monoclinic GeHoSe (C2/m), (100) surface by an ML model of the study of adsorption in HSE06 (starting from r2SCAN+rVV10's structures) → adsorption energy E_ads of S at the HSE06 level -0.21 eV
chalcopyrite zinc silicon nitride, (110) surface by ML-RPBE → *OOH adsorption energy ΔE from RPBE 3.51 eV
orthorhombic Sc5MgIn4 (Pmmm), (102) surface by an ML model of the study of adsorption in HSE06+D4 (starting from r2SCAN+rVV10's structures) → energy of adsorption of oxygen from D4-corrected HSE06 -3.31 eV
tetragonal YNiGe3 (I4mm), (100) surface by ML-RPBE → *CH3 adsorption energy ΔE from RPBE 0.89 eV
tetragonal Mg2Ir5GeB2 (P4/mbm), (210) surface by an ML model of the study of adsorption in HSE06 (starting from r2SCAN's structures) → adsorption energy E_ads of H at the HSE06 level -0.94 eV
AgPdIn2Te4 (I-42m), (001) surface by ML-RPBE → *OH adsorption energy ΔE from RPBE 0.78 eV
hexagonal LaMo4S8 (P63/mmc), (10-10) surface by ML-RPBE → *CO adsorption energy ΔE from RPBE -1.06 eV
Rh4SnSb3 (Pm), (001) surface by an ML model of the study of adsorption in HSE06+D4 (starting from r2SCAN's structures) → HSE06-D4 adsorption energy of OH 0.18 eV
tetragonal La2Mo2Pb (P4/mbm), (110) surface by ML-RPBE → *CH3 adsorption energy ΔE from RPBE 0.35 eV
SrCa3Mg3 (Cmmm), (111) surface by ML-r2SCAN → r2SCAN-calculated sulfur adsorption energy ΔE_S -3.30 eV
trigonal Hf5Ti6VSb4C8 (P3m1), (02-21) surface by ML-RPBE → RPBE adsorption energy of C 2.19 eV
triclinic KNaLiP7 (P-1), (120) surface by an ML model of the study of adsorption in HSE06 (starting from r2SCAN's structures) → energy of adsorption of CO from the Heyd–Scuseria–Ernzerhof (HSE06) functional -0.14 eV